Calculated results with some random noise added

At the approximate HSE06 level, Zr on Hf's site next to a vacancy of O in monoclinic HfO2 (P21/c) shows an association energy (isolated defects minus complex) for Zr_Hf^{0} + V_O^{2+} ⇌ (Zr_Hf-V_O)^{2+} of 0.49 eV.